Surrogate-model predictions

| compound | system | method | remark | transition level ε(2+/+) measured from the VBM [eV] |
|---|---|---|---|---|
| baddeleyite-type HfO₂ | Nb(Hf)–K(Hf) pair | ML-predicted HSE | shallow levels aren't counted | 0.71 |